# Estimates from a network trained on simulations (not calculations)

IrO₂(100) on a RuSi(100) substrate by ML-r2SCAN+rVV10 with HSE06 band edges (remark: this method failed a lab check) -> Φ_Bp 0.19 eV
Ru(0001) on an Ag₂BaSnS₄(001) substrate by ML-r2SCAN+rVV10 with HSE06 band edges (remark: this method failed a lab check) -> Φ_Bp 0.36 eV
Re(101̄1) on a SrCuAs(101̄0) substrate by ML-r2SCAN+rVV10 with HSE06 band edges (remark: this method failed a lab check) -> Φ_Bp -0.09 eV
Fd-3m Bi2Ir2O7(111) on P-3m1 CaCd2P2(10-11) by ML-r2SCAN+rVV10 with HSE06 band edges (remark: this method failed a lab check) -> Φ_Bp 0.55 eV
YSi(111) on an orthorhombic CaSnO₃(100) substrate by ML-r2SCAN+rVV10 with HSE06 band edges (remark: this method failed a lab check) -> Φ_Bp 4.15 eV
FePd(001) on a La₂Sn₂O₇(100) substrate by ML-r2SCAN+rVV10 with HSE06 band edges (remark: this method failed a lab check) -> Φ_Bp 3.66 eV
PdSi(101) on a TeO₃(112̄0) substrate by ML-r2SCAN+rVV10 with HSE06 band edges (remark: this method failed a lab check) -> Φ_Bp 3.36 eV
LaPb₃(100) on a CaSc₂O₄(001) substrate by ML-r2SCAN+rVV10 with HSE06 band edges (remark: this method failed a lab check) -> Φ_Bp 4.27 eV
Ta₃Al₂C(100) on a SrTiO₃(100) substrate by ML-r2SCAN+rVV10 with HSE06 band edges (remark: this method failed a lab check) -> Φ_Bp 3.09 eV
P63/mmc Mg(0001) on P-3m1 SrMg2N2(0001) by ML-r2SCAN+rVV10 with HSE06 band edges (remark: this method failed a lab check) -> Φ_Bp 1.38 eV
In(110) on a PtS(101) substrate by ML-r2SCAN+rVV10 with HSE06 band edges (remark: this method failed a lab check) -> Φ_Bp 0.85 eV
In(101) on an Y₂SiO₅(201̄) substrate by ML-r2SCAN+rVV10 with HSE06 band edges (remark: this method failed a lab check) -> Φ_Bp 4.29 eV
Fm-3m Ca(111) on R-3m Sr3P2O8(0001) by ML-r2SCAN+rVV10 with HSE06 band edges (remark: this method failed a lab check) -> Φ_Bp 5.60 eV
R3m NiS(11-20) on Fm-3m CaS(100) by ML-r2SCAN+rVV10 with HSE06 band edges (remark: this method failed a lab check) -> Φ_Bp 1.06 eV
FeCo(110) on an Ag₂SiO₃(001) substrate by ML-r2SCAN+rVV10 with HSE06 band edges (remark: this method failed a lab check) -> Φ_Bp 1.55 eV
Ti₆O(0001) on a BaTe₃(100) substrate by ML-r2SCAN+rVV10 with HSE06 band edges (remark: this method failed a lab check) -> Φ_Bp 0.58 eV
MoSi₂(001) on an In₆WO₁₂(112̄0) substrate by ML-r2SCAN+rVV10 with HSE06 band edges (remark: this method failed a lab check) -> Φ_Bp 3.42 eV
CoSi(100) on a Ba₂ZnSb₂(110) substrate by ML-r2SCAN+rVV10 with HSE06 band edges (remark: this method failed a lab check) -> Φ_Bp 0.15 eV
P63/mmc Os(0001) on Pna21 ZnCl2(110) by ML-r2SCAN+rVV10 with HSE06 band edges (remark: this method failed a lab check) -> Φ_Bp 3.43 eV
NiSi₂(110) on a hexagonal BN(0001) substrate by ML-r2SCAN+rVV10 with HSE06 band edges (remark: this method failed a lab check) -> Φ_Bp 2.18 eV
Sn(101) on a MnF₂(100) substrate by ML-r2SCAN+rVV10 with HSE06 band edges (remark: this method failed a lab check) -> Φ_Bp 2.69 eV
MoP₂(010) on a hexagonal CdS(0001)A substrate by ML-r2SCAN+rVV10 with HSE06 band edges (remark: this method failed a lab check) -> Φ_Bp 1.71 eV
Fe(111) on a Bi₂Al₄O₉(010) substrate by ML-r2SCAN+rVV10 with HSE06 band edges (remark: this method failed a lab check) -> Φ_Bp 2.93 eV
TiC(100) on a RbYS₂(101̄4) substrate by ML-r2SCAN+rVV10 with HSE06 band edges (remark: this method failed a lab check) -> Φ_Bp 1.64 eV